Q: What does ML-r2SCAN meta-GGA give for K$_2$HfO$_3$ (potassium hafnium oxide) (C2/m)?
A: The CBM effective mass is 0.67 mₑ.

Q: What does ML-r2SCAN+U give for Ca3V2CrTe4O18 (P1)?
A: The CBM effective mass is 9.7 mₑ.

Q: What does ML-r2SCAN meta-GGA give for Eu1 Ga1 H10 In1 Ra1 (P2$_1$2$_1$2$_1$)?
A: The CBM effective mass is 0.69 mₑ.

Task: estimate the ML-r2SCAN meta-GGA result for Nd$_3$TaO$_7$ (neodymium tantalum oxide) (Cmcm).
Answer: CBM effective mass 1.82 mₑ

Q: What does ML-r2SCAN, without spin-orbit coupling, over all directions give for SrZn$_{15}$S$_{16}$ (strontium zinc sulfide) (P3m1)?
A: The CBM effective mass is 0.226 mₑ.

Task: estimate the ML-r2SCAN meta-GGA result for Zn$_2$Cd$_2$FeS$_5$ (zinc cadmium iron sulfide) (I$\bar{4}$2d).
Answer: CBM effective mass 3.3 mₑ

Q: What does ML-r2SCAN+rVV10 give for Na3 Np2 Rb3 S12 Sr4 (P3m1)?
A: The CBM effective mass is 5.9 mₑ.

Q: What does ML-r2SCAN+rVV10 give for Zn5Cd6Te7S4 (R-3)?
A: The CBM effective mass is 0.145 mₑ.

Task: estimate the ML-r2SCAN meta-GGA result for Y6NbRuO14 (P-421m).
Answer: CBM effective mass 4.7 mₑ

Task: estimate the ML-r2SCAN+rVV10 result for BiLaS$_3$ (bismuth lanthanum sulfide) (R3c).
Answer: CBM effective mass 1.27 mₑ

Task: estimate the ML-r2SCAN, without spin-orbit coupling, over all directions result for YFeCO (P63mc).
Answer: CBM effective mass 1.60 mₑ

Q: What does ML-r2SCAN+rVV10 give for Tl$_7$CdTcCl$_{12}$ (thallium cadmium technetium chloride) (P$\bar{1}$)?
A: The CBM effective mass is 9.0 mₑ.